Estimates, from a fitted model

# ML-estimated bulk modulus K [GPa]; ML-estimated thermal conductivity [W/(m K)]; ML-estimated Debye temperature [K]
HoNb6In6 (P6/mmm) | 120 13 317
FeIO (Pmmn) | 34 4.4 209
GaSiNi | 140 55 404
GeS0.9Te0.1 | 35 1.0 253
Mg2FeTeS6 | 43 1.7 308
Na7Pb2 | 16 3.4 173
LuAgS2 | 66 1.2 213
Ce3TiBi5 (P63/mcm) | 61 3.4 162
CrNiGe | 140 4.3 358
CoBiBrO2 (I4/mmm) | 48 1.6 205
Ga2Ag4Se2S3 | 54 0.32 196
GdSi4 (P4/mbm) | 90 17 416
Mg3Al2Ge3O12 | 160 4.3 665
Al0.2Fe0.8O2H | 150 5.8 612
Ti4Fe4Si7 | 170 5.1 598
SmIP3C3NO13 | 33 2.4 303
RbH2 (Fm-3m) | 11 2.7 207
LaGeO3F (P-62c) | 120 2.6 394
NaCa2YbCu4Sb4 | 52 1.8 230
YbO4 | 65 3.3 313
Na2CoO2 | 59 3.9 389
CaGeN2 | 130 13 515
Pd2Mo3As (P4132) | 250 5.0 363
LaBCO5 | 110 3.7 492
TeBe0.03Zn0.97 | 51 7.8 228
SrBi (Fm-3m) | 33 16 152
LaO2 (Pa-3) | 140 5.3 398
Cd0.97In0.03CO3 | 100 3.4 389
Ti6AlSiB4 (P63/mmc) | 160 27 728
Mg0.69Fe2.31O4 | 190 10 594
Ga21S8 | 56 18 293
LaO6 | 35 1.5 269